Surrogate-model predictions

Q: What does ML-estimated r²SCAN+rVV10 give for P213 FeSi(100) on Pnma GaO2H(100)?
A: The work per unit area to separate the interface into two free surfaces is 1.04 J/m^2.

Task: estimate the ML-estimated r²SCAN+rVV10 result for the Pm-3m Ni3Si(110)/Immm Sr2PdO3(001) interface (remark: this method failed a lab check: work of separation).
Answer: work per unit area to separate the interface into two free surfaces 1.9 J/m^2

Q: What does ML-estimated r²SCAN+rVV10 give for Ni(111) on TiAl-terminated antiperovskite-structured Ti3AlN(111) (remark: this method has passed no lab check, and failed one on pairs that react)?
A: The reversible work per unit area to separate the interface into two free surfaces is 4.94 J/m^2.

Q: What does ML-estimated r²SCAN+rVV10 give for P63/mmc Ta2GaC(0001) on Fm-3m NaI(100) (remark: this method failed a lab check: work of separation)?
A: The work per unit area to separate the interface into two free surfaces is 0.58 J/m^2.

Q: What does ML-estimated r²SCAN+rVV10 give for the Fm-3m InTe(100)/Cmcm Zr3AlN(001) interface?
A: The work per unit area to separate the interface into two free surfaces is 2.2 J/m^2.

Q: What does ML-estimated r²SCAN+rVV10 give for the Pnma LaYO3(100)/R-3m KErS2(10-14) interface?
A: The work per unit area to separate the interface into two free surfaces is 0.94 J/m^2.

Q: What does ML-estimated r²SCAN+rVV10 give for Ce(111) on VC(110) (rock salt structure) (remark: this method has passed no lab check, and failed one on pairs that react)?
A: The reversible work per unit area to separate the interface into two free surfaces is 4.45 J/m^2.

Q: What does ML-estimated r²SCAN+rVV10 give for the Fm-3m ThSe(100)/Pm-3m KMgF3(100) interface (remark: this method failed a lab check: work of separation)?
A: The work per unit area to separate the interface into two free surfaces is 0.47 J/m^2.

Task: estimate the ML-estimated r²SCAN+rVV10 result for CuPd(110) on orthorhombic perovskite-structured LaGaO3(120) (remark: this method failed a lab check: a work of adhesion's change between two substrates).
Answer: reversible work per unit area to separate the interface into two free surfaces 1.37 J/m^2

Q: What does ML-estimated r²SCAN+rVV10 give for the Pm-3m YAg(110)/Pnma ZrGe(001) interface?
A: The work per unit area to separate the interface into two free surfaces is 2.17 J/m^2.

Q: What does ML-estimated r²SCAN+rVV10 give for the Pm-3m TiRe(100)/Fm-3m Pb(100) interface?
A: The work per unit area to separate the interface into two free surfaces is 2.69 J/m^2.

Q: What does ML-estimated r²SCAN+rVV10 give for the R-3m SrCN2(11-20)/I41/a AgTcO4(112) interface?
A: The work per unit area to separate the interface into two free surfaces is 0.92 J/m^2.

Task: estimate the ML-estimated r²SCAN+rVV10 result for the R-3m CdCN2(11-20)/Cmc21 Bi2GeO5(100) interface.
Answer: work per unit area to separate the interface into two free surfaces 1.16 J/m^2

Task: estimate the ML-estimated r²SCAN+rVV10 result for the R-3m LiPb(01-12)/Im-3m W(110) interface.
Answer: work per unit area to separate the interface into two free surfaces 2.35 J/m^2

Q: What does ML-estimated r²SCAN+rVV10 give for the Pm-3m SrMg(111)/R-3c Ga2O3(0001) interface (remark: this method failed a lab check: work of separation)?
A: The work per unit area to separate the interface into two free surfaces is 2.38 J/m^2.

Q: What does ML-estimated r²SCAN+rVV10 give for the Cmcm Pd3Te2(010)/Cm InGa3N4(010) [wurtzite (11-20)] interface (remark: this method failed a lab check: work of separation)?
A: The work per unit area to separate the interface into two free surfaces is 1.51 J/m^2.

Task: estimate the ML-estimated r²SCAN+rVV10 result for P4/mmm TiAl(101) on P41212 SiO2(100) (remark: this method failed a lab check: work of separation).
Answer: work per unit area to separate the interface into two free surfaces 2.63 J/m^2

Task: estimate the ML-estimated r²SCAN+rVV10 result for the Pm-3m MgAu(100)/Pna21 MgSiN2(100) interface (remark: this method failed a lab check: work of separation).
Answer: work per unit area to separate the interface into two free surfaces 1.79 J/m^2

Q: What does ML-estimated r²SCAN+rVV10 give for the I4/mcm W5Si3(110)/P-6m2 WN(0001) interface?
A: The work per unit area to separate the interface into two free surfaces is 6.04 J/m^2.

Task: estimate the ML-estimated r²SCAN+rVV10 result for the P63/mmc Zr2InN(0001)/Pm-3m ZrRu(110) interface.
Answer: work per unit area to separate the interface into two free surfaces 3.87 J/m^2

Q: What does ML-estimated r²SCAN+rVV10 give for CuZn(110) on LaScO3(001) (orthorhombic perovskite structure) (remark: this method failed a lab check: a work of adhesion's change between two substrates)?
A: The reversible work per unit area to separate the interface into two free surfaces is 1.05 J/m^2.

Task: estimate the ML-estimated r²SCAN+rVV10 result for Pm-3m NbO(110) on P4/nmm AgLaOS(102) (remark: this method failed a lab check: work of separation).
Answer: work per unit area to separate the interface into two free surfaces 1.77 J/m^2

Task: estimate the ML-estimated r²SCAN+rVV10 result for the P6/mmm FeSn(0001)/Im-3m Mo(110) interface.
Answer: work per unit area to separate the interface into two free surfaces 4.54 J/m^2

Task: estimate the ML-estimated r²SCAN+rVV10 result for the P63/mmc ZrNi3(0001)/P4/nmm SnO(001) interface (remark: this method failed a lab check: work of separation).
Answer: work per unit area to separate the interface into two free surfaces 1.72 J/m^2

Task: estimate the ML-estimated r²SCAN+rVV10 result for the I4/mcm W2B(001)/Pmc21 AlInN2(100) [wurtzite (11-20)] interface (remark: this method failed a lab check: work of separation).
Answer: work per unit area to separate the interface into two free surfaces 3.74 J/m^2

Q: What does ML-estimated r²SCAN+rVV10 give for I4/mmm ZrH2(101) on R-3m PtCoO2(01-12)?
A: The work per unit area to separate the interface into two free surfaces is 2.76 J/m^2.

Task: estimate the ML-estimated r²SCAN+rVV10 result for P63/mmc Mg(0001) on Ccce AuSn4(010).
Answer: work per unit area to separate the interface into two free surfaces 1.14 J/m^2

Q: What does ML-estimated r²SCAN+rVV10 give for the P63/mmc Hf(10-10)/I4/mcm V5Si3(101) interface?
A: The work per unit area to separate the interface into two free surfaces is 4.51 J/m^2.

Q: What does ML-estimated r²SCAN+rVV10 give for the P-31m Ta2N(10-10)/Fm-3m ThN(100) interface?
A: The work per unit area to separate the interface into two free surfaces is 4.37 J/m^2.

Task: estimate the ML-estimated r²SCAN+rVV10 result for the Fm-3m NdTe(100)/P-421m BaS3(001) interface (remark: this method failed a lab check: work of separation).
Answer: work per unit area to separate the interface into two free surfaces 1.13 J/m^2

Q: What does ML-estimated r²SCAN+rVV10 give for the P4/nmm Ta2Se(001)/I4/mmm Li2CN2(101) interface (remark: this method failed a lab check: work of separation)?
A: The work per unit area to separate the interface into two free surfaces is 0.35 J/m^2.

Task: estimate the ML-estimated r²SCAN+rVV10 result for the P6/mmm ThNi2(10-11)/C2/c Ta6S(001) interface.
Answer: work per unit area to separate the interface into two free surfaces 3.84 J/m^2